| Formula | Symmetry | System | Method | Remark | Result |
|---|---|---|---|---|---|
| NiSi<sub>2</sub>/BAs(001) interface | - | - | ML-DFT-r2SCAN | - | interfacial energy σ 0.95 J/m2 |
| 1L α-In<sub>2</sub>Se<sub>3</sub> (tetrahedral In down) supported on PdBi<sub>2</sub> | - | - | ML-r2SCAN+rVV10 with HSE06 band edges | this method failed a lab check | Schottky barrier Φ<sub>n</sub> 0.13 eV |
| Al<sub>0.125</sub>Ga<sub>0.875</sub>N/In<sub>0.375</sub>Al<sub>0.625</sub>N interface on Al<sub>0.375</sub>Ga<sub>0.625</sub>N(0001) | - | - | ML-HSE06+SOC | this method failed a lab check | conduction band offset (In<sub>0.375</sub>Al<sub>0.625</sub>N relative to Al<sub>0.125</sub>Ga<sub>0.875</sub>N) -0.59 eV |
| tetragonal Ba<sub>8</sub>Ga<sub>5</sub>Sb | I-4, No. 82 | - | ML-r2SCAN+rVV10 | - | formation enthalpy -0.54 eV per atom |
| tetragonal FeSnSbO<sub>6</sub> (110) surface | P4<sub>2</sub>nm, No. 102 | from the bulk band edges | ML-r2SCAN+U | - | VBM depth below vacuum 8.08 eV |
| monoclinic SrTe<sub>3</sub>Pt<sub>9</sub>C<sub>6</sub> | Pm, No. 6 | C–Te antisite pair, charge: 0 | ML-DFT-r2SCAN | - | site-exchange energy for two neighboring atoms 3.63 eV |
| tetragonal Rb<sub>2</sub>KZrOF<sub>5</sub> | I4mm, No. 107 | - | ML-DFT-HSE06 | - | predicted bandgap energy 6.40 eV |
| tetragonal aluminum nitride (AlN) | P4<sub>2</sub>/mnm, No. 136 | substitutional sulfur on the nitrogen site (SN), at the allowed chemical potentials that minimize its formation energy | ML-r2SCAN with HSE06 band edges | further charges may be stable | formation energy ΔE<sub>f</sub> with the Fermi level at the center of the bandgap 1.10 eV |
| amorphous Mg<sub>25.7</sub>Ta<sub>13.9</sub>O<sub>60.4</sub> | - | - | ML-DFT-r2SCAN | a learned potential made the glass | static relative permittivity 14.3 |
| hexagonal Ge<sub>5</sub>V<sub>3</sub>O<sub>12</sub>F | P6<sub>3</sub>/m, No. 176 | - | ML-DFT-r2SCAN | - | predicted bandgap energy 1.99 eV |
| I4/mmm MoSi2(001) on Im-3m Nb(110) | - | - | ML-r2SCAN+rVV10 | this method failed a lab check | W<sub>sep</sub> 4.59 J/m2 |
| In<sub>0.8125</sub>Ga<sub>0.1875</sub>As<sub>0.1875</sub>P<sub>0.8125</sub>/In<sub>0.625</sub>Al<sub>0.375</sub>P interface on GaAs(001) | - | - | ML-HSE06+SOC | this method failed a lab check | conduction band offset (In<sub>0.625</sub>Al<sub>0.375</sub>P relative to In<sub>0.8125</sub>Ga<sub>0.1875</sub>As<sub>0.1875</sub>P<sub>0.8125</sub>) 0.49 eV |
| hexagonal Hf<sub>4</sub>PC<sub>3</sub> | P6<sub>3</sub>/mmc, No. 194 | - | ML-DFT-r2SCAN | - | bulk modulus K 216 GPa |
| tetragonal BaAm<sub>2</sub>O<sub>4</sub> (001) surface | I4<sub>1</sub>/a, No. 88 | from the bulk band edges | ML-DFT-HSE06 | - | VBM depth below vacuum 4.13 eV |
| triclinic CaCu<sub>2</sub>P<sub>2</sub>S<sub>6</sub> | P-1, No. 2 | - | ML-DFT-r2SCAN | without LO-TO splitting | highest optical phonon frequency at Γ 579 cm⁻¹ |
| Pnma TiSi(001) on Pnma Ca2Si(001) | - | - | ML-r2SCAN+rVV10 with HSE06 band edges | this method failed a lab check | Schottky barrier Φ<sub>n</sub> 0.45 eV |